{"formula": "amorphous Si57Al39Y4 oxynitride with 20% N", "xc": "ML-r2SCAN meta-GGA", "remark": "a learned potential made the glass", "energy of formation (E_form) [eV/atom]": -2.6}